Properties predicted by machine learning:

According to an ML model of the study of a defect (r2SCAN, against HSE06's band edges), the Cu interstitial (Cuᵢ) in RuSi in P2₁3 (remark: further charges may be stable) has a defect's formation energy in mid-gap, under the growth that favours it of 3.50 eV.

At the ML model of the study of a defect (r2SCAN, against HSE06's band edges) level, the H interstitial (Hᵢ) in ZnNdPO in P4/nmm (remark: further charges may be stable) shows a defect's formation energy in mid-gap, under the growth that favours it of 1.59 eV.

At the ML-r2SCAN+rVV10 with HSE06 band edges level, substitutional S on the P site (S(P)) in Sr₃P₄ in Fdd2 (growth conditions most conducive to defect formation) (remark: further charges may be stable) shows a formation energy with Fermi level in mid gap of 1.23 eV.

At the ML-r2SCAN+rVV10 with HSE06 band edges level, substitutional N on the Te site (N(Te)) in Al₃Zn₂Sb₃Te₂ in Imm2 (growth conditions most conducive to defect formation) (remark: further charges may be stable) shows a formation energy with Fermi level in mid gap of 2.60 eV.

At the ML model of the study of a defect (r2SCAN, against HSE06's band edges) level, interstitial H in AgAlTe2 in I-42d (remark: further charges may be stable) shows a defect's formation energy in mid-gap, under the growth that favours it of 1.61 eV.

According to an ML model of the study of a defect (r2SCAN, against HSE06's band edges, with one trapped carrier's self-interaction removed), the C interstitial (Cᵢ) in Sc₂Si₂O₇ in P4₁2₁2 (remark: further charges may be stable) has a defect's formation energy in mid-gap, under the growth that favours it of 4.90 eV.

According to ML-r2SCAN+rVV10 with HSE06 band edges, a Se vacancy (V(Se)) in Se₂S in P1 (growth conditions most conducive to defect formation) (remark: further charges may be stable) has a formation energy with Fermi level in mid gap of 0.74 eV.

At the ML-r2SCAN with HSE06 band edges level, substitutional N on the O site (N(O)) in SrGeO₃ in Pnma (growth conditions most conducive to defect formation) (remark: further charges may be stable) shows a formation energy with Fermi level in mid gap of 3.03 eV.

According to ML-r2SCAN with HSE06 band edges, substitutional Cl on the O site (Cl(O)) in SnHfO₄ in Cm (growth conditions most conducive to defect formation) (remark: further charges may be stable) has a formation energy with Fermi level in mid gap of 1.29 eV.

At the ML-r2SCAN+rVV10 with HSE06 band edges level, Ga vacancy in GaS in R3m (in the growth that favours it most) (remark: further charges may be stable) shows a formation energy with Fermi level in mid gap of 1.75 eV.

According to an ML model of the study of a defect (r2SCAN, against HSE06's band edges, with one trapped carrier's self-interaction removed), the Na interstitial (Naᵢ) in ZrO₂ in Pca2₁ (remark: further charges may be stable) has a defect's formation energy in mid-gap, under the growth that favours it of 1.96 eV.

At the ML-r2SCAN+rVV10 with HSE06 band edges level, S on Li's site in LiTl2TaS4 in C2 (in the growth that favours it most) (remark: further charges may be stable) shows a formation energy with Fermi level in mid gap of 0.84 eV.